{"formula": "amorphous B55Si28H17 at 1.640 g/cm³", "xc": "ML-r2SCAN+rVV10", "remark": "a learned potential made the glass", "Young's modulus [GPa]": 74}
{"formula": "SrHfO3/La0.5Bi0.5Ga0.25Sc0.75O3 on Y0.5Bi0.5ScO3(001)", "xc": "an ML model of a dielectric-dependent hybrid+SOC", "remark": "this method failed a lab check", "electron barrier from the first layer into the second [eV]": -1.23}